At the ML-DFT-r2SCAN level, HgTaPd [P4/nmm] shows an RMS Fermi velocity of 6.2 ×10⁵ m/s.
At the ML-DFT-r2SCAN level, tetragonal GaInMg2Y [I4mm] shows an RMS Fermi velocity of 7.4 ×10⁵ m/s.
At the ML-DFT-r2SCAN level, monoclinic Ga3Ru4Pt [C2/m] shows an RMS Fermi velocity of 3.8 ×10⁵ m/s.
At the ML-DFT-r2SCAN level, Zr2Mg [P3112] shows an RMS Fermi velocity of 2.2 ×10⁵ m/s.